Properties predicted by machine learning for real and hypothetical materials (not calculations).

orthorhombic Hf$_2$Zn$_3$ (Cmcm, No. 63) was studied in ML-r2SCAN, where its electrical resistivity times electron MFP equals 14.2 ×10⁻¹⁶ Ω m².
cubic RaTiO$_3$ (Ia$\bar{3}$d, No. 230) was studied in ML-r²SCANh, where its estimated E$_{gap}$ with SO coupling equals 3.11 eV.